# Properties predicted by machine learning for materials that may not exist (not simulated directly)

We ran ML-r2SCAN+rVV10 on monoclinic AgRbTe₂ (P2₁/c, No. 14) and found that its effective mass of electrons is 0.51 m₀.

When hexagonal CoAlO₃ (P6₃/mmc, No. 194) is calculated with ML-r2SCAN meta-GGA, the effective mass of electrons is 1.81 m₀.

We ran ML-r2SCAN+rVV10 on tetragonal PrZrCl₇ (P4₂/mmc, No. 131) and found that its effective mass of electrons is 2.9 m₀.

We ran ML-r2SCAN+rVV10 on Rb2AcSbTe4 (P2/m) and found that its effective mass of electrons is 0.29 m₀.

We ran ML-r2SCAN+U on Na4PuVSnPO10 (P-1) and found that its effective mass of electrons is 12.0 m₀.

When cubic Rb₂NiCdF₆ (Fm-3m, No. 225) is calculated with ML-r2SCAN meta-GGA, the effective mass of electrons is 0.53 m₀.

We ran ML-r2SCAN meta-GGA on trigonal RbAg₃Mn(CN)₆ (P312, No. 149) and found that its effective mass of electrons is 0.75 m₀.

When orthorhombic Ac₂HPO₂ (Pbcm, No. 57) is calculated with ML-r2SCAN meta-GGA, the effective mass of electrons is 0.64 m₀.

We ran ML-r2SCAN meta-GGA on tetragonal KCu₂UTe₄ (P-42m, No. 111) and found that its effective mass of electrons is 3.6 m₀.

When Rb2LaBiTe4 (P2/m) is calculated with ML-r2SCAN+rVV10, the effective mass of electrons is 0.34 m₀.

When orthorhombic NdEr₃Ti₄O₁₄ (Pbcn, No. 60) is calculated with ML-r2SCAN meta-GGA, the effective mass of electrons is 2.57 m₀.

When monoclinic Cs₂CrH₅ (Cc, No. 9) is calculated with ML-r2SCAN meta-GGA, the effective mass of electrons is 1.81 m₀.

When monoclinic KFeO(CO₃) (P2₁/c, No. 14) is calculated with ML-r2SCAN+U, the effective mass of electrons is 27.2 m₀.

When K6Mg8O11 (P-1) is calculated with ML-r2SCAN meta-GGA, the effective mass of electrons is 0.43 m₀.

We ran ML-r2SCAN+rVV10 on monoclinic K₂RbPaTe₄ (P2/m, No. 10) and found that its effective mass of electrons is 9.1 m₀.

When triclinic N₁₀H₁₈O₄ (P-1, No. 2) is calculated with ML-r2SCAN+rVV10, the effective mass of electrons is 3.1 m₀.

When Na2CeCl6 (R-3) is calculated with ML-r2SCAN+rVV10, the effective mass of electrons is 48 m₀.

We ran ML-r2SCAN+rVV10 on triclinic FrCsAg₂Sb₂Cl₁₂ (P1, No. 1) and found that its effective mass of electrons is 2.21 m₀.

When LiZr2TcRhO8 (Imma) is calculated with ML-r2SCAN meta-GGA, the effective mass of electrons is 2.38 m₀.

We ran ML-r2SCAN meta-GGA on orthorhombic BaPdF₄ (Cmcm, No. 63) and found that its effective mass of electrons is 4.0 m₀.

We ran ML-r2SCAN+rVV10 on orthorhombic BaSrCaP₂ (Cmc2₁, No. 36) and found that its effective mass of electrons is 0.46 m₀.

We ran ML-r2SCAN+rVV10 on K5InSe4 (P21/c) and found that its effective mass of electrons is 0.33 m₀.

We ran ML-r2SCAN meta-GGA on Na6Ti3SeS2O6 (P-1) and found that its effective mass of electrons is 4.0 m₀.

We ran ML-r2SCAN+rVV10 on triclinic C₁₂H₁₉BO₃ (P-1, No. 2) and found that its effective mass of electrons is 7.2 m₀.

We ran ML-r2SCAN meta-GGA on orthorhombic NaScSiO₄ (Pbca, No. 61) and found that its effective mass of electrons is 3.8 m₀.

When C6H4ClNO (P21/c) is calculated with ML-r2SCAN+rVV10, the effective mass of electrons is 5.1 m₀.

We ran ML-r2SCAN meta-GGA on monoclinic BaIn₂F₈ (Pc, No. 7) and found that its effective mass of electrons is 0.56 m₀.

When cubic NaIn₃F₆ (Fm-3m, No. 225) is calculated with ML-r2SCAN meta-GGA, the effective mass of electrons is 0.68 m₀.

We ran ML-r2SCAN meta-GGA on LiBaAgSiO4 (C2) and found that its effective mass of electrons is 0.57 m₀.

We ran ML-r2SCAN meta-GGA on monoclinic ZnZrO₄ (P2/c, No. 13) and found that its effective mass of electrons is 1.39 m₀.

We ran ML-r2SCAN+rVV10 on monoclinic HfMoWO₈ (Cm, No. 8) and found that its effective mass of electrons is 1.57 m₀.

When monoclinic TaOBr₂ (C2/m, No. 12) is calculated with ML-r2SCAN+rVV10, the effective mass of electrons is 0.80 m₀.